Surrogate-model predictions

Crystal; Symmetry; Case; Theory; Remark; Result
monoclinic HfO2; -; first-neighbour pair formed by the C interstitial and substitutional S on the O site; estimated HSE06; shallow levels aren't counted; transition level above valence band (0/-2) 3.77 eV
diamond cubic Si; Fd-3m; nearest-neighbor pair of a Cu_i interstitial and Au replacing a Si atom; estimated HSE06; shallow levels aren't counted; transition level for 0/-1 relative to the VBM 0.74 eV
monoclinic ZrO2; P21/c; Fe on Zr's site next to Hf on Zr's site; ML-HSE06; shallow levels aren't counted; transition level above valence band (-1/-2) 3.36 eV
TiO2; P42/mnm; Ge on interstitial sites in the 0 charge state, rutile; estimated r2SCAN; -; long-range migration barrier 0.73 eV
wurtzite GaN; -; S substituting for N and a single F interstitial side by side; ML-estimated HSE06; -; neutral-state association energy 3.19 eV
rutile SnO2; -; complex of a Fe_Sn substitution and La at a Sn site; estimated HSE06; -; binding energy (positive if they attract) (Fe_Sn(0) + La_Sn(-1) → Fe_Sn–La_Sn(-1)) 0.31 eV
4H-SiC; P63mc; complex of an As_C substitution and an O_Si substitution; ML-HSE06; -; energy gain upon As_C(+1) + O_Si(0) → As_C–O_Si(+1) 1.79 eV
zinc-blende AlAs; -; Be on Al's site next to Li on Al's site; ML-predicted HSE06; shallow levels aren't counted; -2/-3 level below the conduction band minimum 0.83 eV
α-quartz SiO2; P3221; Li at an interstitial site with Ge on the Si sublattice as its nearest neighbour; ML-predicted HSE06; -; charge-conserving binding energy for Ge_Si(0) + Li_i(+1) → Ge_Si–Li_i(+1) 0.02 eV
HfZrO4; Pc; nearest-neighbour pair of Be on the Hf sublattice and C at an interstitial site, an ordered alloy; ML-predicted HSE06; shallow levels aren't counted; +2/0 charge-state transition energy above the VBM 3.52 eV
Al2O3; R-3c; interstitial Te atom in charge state +4, corundum; surrogate HSE06; -; migration enthalpy 3.76 eV
zinc-blende SiGe; F-43m; substitutional P on the Ge site directly beside Be at a site normally held by Ge, an ordered alloy; estimated HSE06; -; binding energy of the neutral pair 1.69 eV